Estimates, from a fitted model

# ML-estimated formation enthalpy [eV/atom]; ML-estimated Debye temperature [K]; ML-estimated volume per atom [Å^3]; ML-estimated compression modulus [gigapascals]
Ti2Zn3Ga6O16 = -2.34 517 10.8 159
CdBi = 0.01 119 30 34.9
AuGe2 = 0.01 238 19.2 94
beryllium selenate = -1.54 399 12.4 33.9
Na6Hf2Se7 = -1.42 203 26 27.7
DySCl = -2.47 227 25 42.4
AgGa5Te8 = -0.42 196 30 35.0
calcium nitride bromide = -1.65 370 20 63